Provenance: each value below was estimated by a machine-learned model emulating the named method, and none was calculated or measured. Some random noise has been added.

As for one Pt atom in an interstitial position trapped by a vacant site bordered by two S in substitutional positions in Si (Fd-3m), the interstitial detachment energy (cost of moving the added interstitial far from the cluster, all species neutral) with surrogate HSE06 comes out at 2.84 eV.
Note that the surrogate HSE06 pair binding energy (neutral charge states, negative if unbound) for the first-neighbour pair formed by one Pt atom in place of a host Ge atom and an extra Sc atom between lattice sites in SiGe, ordered as zinc blende (the real alloy is random) is about 1.96 eV.
The surrogate HSE06 neutral-state binding energy for substitutional Au on the Ge site adjacent to the B_Si substitutional defect in SiGe is about -0.1 eV.
If you need the total cluster binding energy for the B2PV cluster in germanium (remark: all defects neutral), surrogate HSE06 gives 1.65 eV.
The binding energy (neutral pair relative to its separate neutral parts, positive if bound) that surrogate HSE06 assigns to the nearest-neighbour configuration of interstitial Ag and Fe occupying one Ge site in Ge is about 1.6 eV.
We consider the dopant-decorated vacancy InV in silicon with interstitial F attached, for which the surrogate HSE06 interstitial binding energy (relative to the existing neutral cluster and a distant neutral interstitial, positive if bound) is 2.6 eV.
For the B_i defect bound to a vacancy decorated with three As on adjacent substitutional sites in Si (Fd-3m) (remark: all defects neutral), surrogate HSE06 gives the interstitial-to-cluster binding energy as 4.8 eV.
This section concerns a pair of adjacent defects in silicon comprising the Cr interstitial and substitutional Cu on the Si site, whose neutral binding energy (referenced to the two isolated neutral defects, positive if pairing is favoured) in surrogate HSE06 is 2.4 eV.
With exchange and correlation described by surrogate HSE06, the neutral-pair binding energy (positive when the pair is more stable than its separate neutral parts) for Ge containing Ca on a host lattice site and the V_Ge defect as nearest neighbours is 2.78 eV.
Our surrogate HSE06 estimate of the interstitial trapping energy for the vanadium interstitial added to a cluster of four Ga substituted next to a vacancy in silicon (remark: all defects neutral) is 2.2 eV.
For reference, the surrogate HSE06 cluster binding energy (isolated neutral vacancy and dopants minus the neutral cluster) for the GeBiV complex in silicon is 2.9 eV.
If surrogate HSE06 is used for Ge containing one Ga atom in place of a host Ge atom and the Sr_Ge substitutional defect as nearest neighbours, the resulting pair dissociation energy (energy needed to split the neutral pair into isolated neutral defects) is 0.7 eV.
Note on a defect pair in SiGe, ordered as zinc blende (the real alloy is random) with the Mg-on-Ge substitution next to the S_i defect: binding energy (neutral pair relative to its separate neutral parts, positive if bound) with surrogate HSE06 is 1.9 eV.
The pair dissociation energy (energy needed to split the neutral pair into isolated neutral defects) that surrogate HSE06 assigns to Hf at a site normally held by Ge adjacent to substitutional Mn in germanium is about 1.2 eV.
For the neutral complex binding energy of Cu occupying one Si site adjacent to Ni at an interstitial site in SiGe, ordered as zinc blende (the real alloy is random), surrogate HSE06 yields 1.87 eV.
If you need the binding energy (drop in energy from two distant neutral defects to one neutral pair) for the nearest-neighbour configuration of an extra O atom between lattice sites and the Cl-on-Si substitution in silicon, surrogate HSE06 gives about 1.7 eV.
This section concerns a single vanadium atom replacing Si and Zn on a host lattice site on neighbouring sites in silicon (remark: all defects neutral), whose pair binding energy in surrogate HSE06 is 1.6 eV.
